{"compound": "MgMn2Se3", "space_group": "P63/mcm", "method": "ML-DFT (r2SCAN)", "clamped-ion polarisability [Å³ per formula unit]": 20}
{"compound": "CsNpO2(CO3)", "space_group": "P63/mmc", "method": "ML-r2SCAN+U", "transverse speed of sound [km/s]": 1.8}